# Surrogate-model predictions for materials that may not exist

When Dy₂Mg₂Sb in P4/mbm is calculated with ML-r²SCAN, the intrinsic resistivity at 300 K is 52 uOhm cm.

We ran ML-r²SCAN on SrIrO₄ in Pbcm and found that its intrinsic resistivity at 300 K is 86 uOhm cm.